Q: What does ML-r2SCAN with HSE06 band edges give for AlN (0001) with an YGa2 overlayer (remark: this method failed a lab check)?
A: The electron barrier is 2.4 eV.

Task: estimate the ML-DFT-HSE06 result for Mg3TeSeS (Cmc21, orthorhombic).
Answer: predicted band gap 3.4 eV

Task: estimate the ML-r2SCAN+rVV10 result for amorphous Sb6As3Te91 (remark: a learned potential made the glass).
Answer: density 5.8 g/cm³

Q: What does ML-r2SCAN, from the Fermi surface give for Sr4Ir6O19 (P3m1, trigonal)?
A: The mean plasma frequency is 0.9 eV.

Q: What does ML-r2SCAN+rVV10 give for a-B2O3-SiO2-GeO2-P2O5 (molar ratio 37.2:36.5:17.5:8.8) (remark: a learned potential made the glass)?
A: The Young's modulus is 39 GPa.

Q: What does ML-r2SCAN+rVV10 give for a (001)-oriented surface of YAgBi2 (P4/nmm, tetragonal)?
A: The work function is 4.5 eV.

Task: estimate the ML-DFT-r2SCAN result for Re3Ru2OsB9 (R3m, rhombohedral).
Answer: predicted band gap 0.0 eV

Task: estimate the ML-r2SCAN+rVV10 result for Rb4HgS3 (Cc) (at 300 K).
Answer: isotopically pure lattice thermal conductivity 0.4 W/(m K)

Task: estimate the ML-r2SCAN+rVV10 result for the 1L-SnS2/ZrN (100) interface.
Answer: unrelaxed work of separation 3.0 J/m²

Q: What does ML-DFT-HSE06 give for Na2PdCl5 (Cmcm)?
A: The predicted band gap is 0.4 eV.

Q: What does ML-r2SCAN+rVV10 give for a (10-1)-oriented surface of TcTaO2F8 (P21/c, monoclinic) (from the bulk band edges)?
A: The ionization potential is 10.3 eV.

Task: estimate the ML model of the study of adsorption in HSE06+D4 (starting from r2SCAN's structures) result for a (001)-oriented surface of Bi2Zr3Zn2 (I4/mmm, tetragonal).
Answer: adsorption energy of S by HSE06+D4 -0.2 eV

Q: What does ML-DFT-r2SCAN give for a-Si0.68Al0.24Ta0.08O1.02N0.6 (remark: a learned potential made the glass)?
A: The formation energy is -2.2 eV/atom.

Task: estimate the ML-DFT-r2SCAN result for Hf7Zr8TiO32 (P3112).
Answer: electronic permittivity 5.1

Q: What does ML-r2SCAN+rVV10 give for the interface between Na (110) and lithium niobate-structured LiNbO3 (11−20) (remark: this method failed a lab check)?
A: The work of separation is 0.8 J/m².

Q: What does ML-r2SCAN+rVV10 with HSE06 band edges give for a film of fcc In (100) on Li3NbO4 (100) (remark: this method failed a lab check)?
A: The electron barrier is 1.3 eV.

Task: estimate the ML-r2SCAN+rVV10 result for Fm-3m LiI(110) on Pmn21 AgCu2PS4(010) (remark: this method failed a lab check).
Answer: work of separation 0.3 J/m²

Q: What does ML-r2SCAN+rVV10 give for amorphous Hf57Si43 oxide (remark: a learned potential made the glass)?
A: The density is 6.2 g/cm³.

Task: estimate the ML-r2SCAN+U result for Cu2NiV2O8 (C2/m, monoclinic) (remark: without LO-TO splitting).
Answer: highest zone-center phonon 909 cm-1

Q: What does ML-r2SCAN+rVV10 give for a (001)-oriented surface of Ba5GeBi2 (Pnma, orthorhombic)?
A: The surface energy is 0.5 J/m2.

Q: What does ML-DFT-r2SCAN give for Sr5Si3O11 (Cmmm, orthorhombic)?
A: The predicted band gap is 4.6 eV.

Q: What does ML-r2SCAN+rVV10 with HSE06 band edges give for the 1L-ZrNCl/Pb (100) interface (remark: this method failed a lab check)?
A: The electron barrier is 0.2 eV.

Q: What does ML-DFT-r2SCAN give for a (001)-oriented surface of BaPdGe2 (Pmmn, orthorhombic)?
A: The surface energy is 0.5 J/m2.

Task: estimate the ML model of a learned potential result for a-Te45Se31Si16Ge8.
Answer: density 4.3 g/cm³

Q: What does ML-DFT-r2SCAN give for Cs3RbV2O7 (Cm)?
A: The electronic permittivity is 2.9.

Q: What does ML-DFT-r2SCAN give for ScAl35N36 (P3m1, trigonal)?
A: The shear modulus is 129 GPa.

Task: estimate the ML-r2SCAN with HSE06 band edges result for HfGe on AlGaN2(0001) (remark: this method failed a lab check).
Answer: electron barrier 1.6 eV

Q: What does ML-r2SCAN+rVV10 with HSE06 band edges give for Im-3m Ta(110) on P21/m HfSe3(10-1), fit 2 (remark: this method failed a lab check)?
A: The electron barrier is 0.4 eV.

Task: estimate the ML-DFT-PBEsol result for a (151)-oriented surface of Y14Ti6In9N8 (Cmcm, orthorhombic).
Answer: work function 3.3 eV

Task: estimate the ML-r2SCAN+rVV10 result for amorphous Nb46Te54 (remark: a learned potential made the glass).
Answer: density 6.3 g/cm³

Task: estimate the ML-DFT-r2SCAN result for AlN (000-1) with a Rh3Se8 overlayer.
Answer: interface energy 2.0 J/m²

Q: What does ML-r2SCAN+rVV10 give for a-Ag51Se49 (remark: a learned potential made the glass)?
A: The Young's modulus is 35 GPa.